However they are worded, all statements below give machine-learned estimates of the named method's results, not calculations or measurements. Some random noise has been added.

ML-DFT-HSE06 puts the association energy (neutral pair from neutral constituents, energy released on pairing) for the (Va<sub>Te</sub>–B<sub>i</sub>) defect complex in zinc-blende CdTe at 2.13 eV.
Note that the ML-DFT-r2SCAN dopant segregation energy (best interface site relative to the semiconductor interior, negative if the interface is preferred) for the YIr/Si(001) interface with an extra Cu atom between lattice sites (remark: an idealized interface) is -2.54 eV.
The relaxed work of separation (impurity left on the energetically preferred surface) obtained with ML-DFT-r2SCAN for W(110)/WSi$_{2}$(101) with 9.3e14 atoms/cm² of O between film and substrate (remark: not checked against measurements) is 1.3 J m-2.
Method: ML-DFT-r2SCAN; property: interfacial segregation energy (energy at the preferred interface site, taking the semiconductor interior as zero); structure: the Be_Si substitutional defect in the interfacial region of TiGa$_{3}$/Si(001) (remark: an idealized interface); value: about -2.5 eV.
The ML-DFT-HSE06 value of the Eb for neutral defects (positive means attraction) for interstitial vanadium next to interstitial vanadium in HfSiO4 (I41/amd) is about 1.6 eV.
For the work of separation for Re(0001) bonded to YVO$_{4}$(100) with an amount of Si equivalent to 0.36 ML in between (remark: this method failed a lab check: a work of adhesion's change between two substrates), the ML-r2SCAN+rVV10 value is 0.7 J m-2.
The ML-DFT-r2SCAN prediction for the best-site segregation energy (interface minus semiconductor interior) of the Li interstitial sitting between the a-Y$_{0.8}$Sr$_{0.2}$O$_{1.4}$ film and the Si(001) surface (remark: an idealized interface; a learned potential made the glass) is -0.7 eV.
For the binding energy Eb (positive if bound) for neutral pair from neutral constituents for Li on Ge's site next to Sr on Ge's site in diamond-cubic Ge (Fd-3m), the ML-DFT-HSE06 value is 2.6 eV.
System: ZnGa$_{2}$O$_{4}$(001) covered first with 1.2e15 atoms/cm² of Cl and then with Ir(111) (remark: not checked against measurements); functional: ML-DFT-r2SCAN; relaxed film-substrate work of separation: about 0.2 J m-2.
Estimated binding energy of the complex (positive if bound) for neutral pair from neutral constituents for Mo on Si's site next to interstitial N in diamond cubic Si (Fd-3m) (ML-DFT-HSE06): 2.2 eV.
With ML-DFT-HSE06, the E_bind (neutral pair from neutral constituents, positive means attraction) for the tantalum-sulfur pair (Ta_i–S_O) in tetragonal strontium titanate is 1.0 eV.
In the case of a-Sn$_{0.6}$Zn$_{0.4}$O$_{1.6}$ on Si(001) with interstitial Fe at the interface (remark: an idealized interface; a learned potential made the glass), the best-site segregation energy (interface minus semiconductor interior) from ML-DFT-r2SCAN is about -0.2 eV.
System: P on a host lattice site at the Sc$_{2}$Pt (relaxed from COD 2106085)/Si(110) interface (remark: an idealized interface); functional: ML-DFT-r2SCAN; interface segregation energy (lowest-energy interface site minus semiconductor bulk site): -1.2 eV.
